Surrogate-model predictions

- SnF<sub>3</sub> (111) deposited on Mg<sub>3</sub>Nb<sub>6</sub>O<sub>11</sub> (0001): ML-predicted r²SCAN+rVV10 interfacial work of separation 1.85 J/m2
- Sm (0001) deposited on ZnGeN<sub>2</sub> (100): ML-predicted r²SCAN+rVV10 (remark: this method failed a lab check: work of separation) interfacial work of separation 2.89 J/m2